Machine-learning estimates, not calculations

At the ML-predicted HSE06 level, the O-on-C substitution adjacent to Ca occupying one C site in 4H-SiC shows a binding energy (positive if they attract) (Ca_C(-2) + O_C(0) → Ca_C–O_C(-2)) of 1.68 eV.
According to surrogate HSE06, a complex of lanthanum at an aluminum site and nitrogen at an aluminum site in wurtzite AlN has a reaction energy gain for La_Al(0) + N_Al(-4) → La_Al–N_Al(-4) of 1.39 eV.
At the ML-predicted HSE06 level, a nearest-neighbor pair of substitutional La on the Hf sublattice and a F_O substitution in monoclinic HfO2 (P21/c) (remark: shallow levels aren't counted) shows a distance of the 0/-2 level below the conduction band of 0.09 eV.